Estimates, from a fitted model

For each compound: ML-estimated transverse sound speed [km/s]; ML-estimated volume per atom V₀ [Å^3]; ML-estimated total thermal conductivity [W/(m K)]; ML-estimated formation enthalpy [eV/at.]
LuPd₀.₉₉Co₀.₀₁Sb: 2.20 22.3 3.09 -1.1
Zr₃Sb₄Pd₂: 2.37 21.9 4.37 -0.8
Sr₂.₉₈Mg₀.₀₂Fe₁.₉₂Al₀.₀₈Si₃O₁₂ [Ia-3d]: 4.17 11.85 5.3 -3.0
Cd₀.₉₂Be₀.₀₈Sb: 1.73 28.4 1.43 -0.07
Mg₁.₈Be₀.₂Si₀.₄₉Ge₀.₅Bi₀.₀₁: 4.30 20.5 3.10 -0.27
Gd2Zn3Tb4S12: 2.50 22.7 1.37 -2.0
SrCo₁.₈₅Ni₀.₁₅As₂: 2.41 18.28 12.1 -0.62
BaFeF3.8Br0.2: 2.20 15.83 1.15 -3.2